triclinic La₈BiAl₇O₂₄ in P1̄, (010) slab | ML-r2SCAN | surface energy: 1.3 J/m2
In₀.₁₈₇₅Al₀.₈₁₂₅As₀.₀₆₂₅Sb₀.₉₃₇₅/In₀.₆₈₇₅Al₀.₃₁₂₅P heterostructure, strained to GaSb (001) | ML-HSE06 + spin-orbit coupling (remark: this method failed a lab check) | conduction band offset of In₀.₆₈₇₅Al₀.₃₁₂₅P with respect to In₀.₁₈₇₅Al₀.₈₁₂₅As₀.₀₆₂₅Sb₀.₉₃₇₅: -0.6 eV
orthorhombic BaTiO₃ in C222₁, F substitutional on O (F_O), in the growth that favours it most | ML-r2SCAN with HSE06 band edges (remark: further charges may be stable) | defect formation energy E^f for a mid-gap Fermi level: -1.7 eV
Rh(111) deposited on CaF₂(110) | ML-r2SCAN+rVV10 with HSE06 band edges | Schottky barrier height for electrons: 4.8 eV
AlAs in F-43m, (100) surface | ML-r2SCAN+rVV10 | VBM depth below vacuum: 5.5 eV
Pt3Sn(111) on CaF2(110) (fluorite structure) | ML-r2SCAN+rVV10 with HSE06 band edges | Schottky barrier height for electrons: 4.9 eV
monoclinic C₇H₆CoN₅ in P2₁ | ML-r2SCAN+rVV10 | hole mass: 10 m₀
MnSi8As7S8 in P1, (11-1) surface | ML-r2SCAN | VBM depth below vacuum: 5.5 eV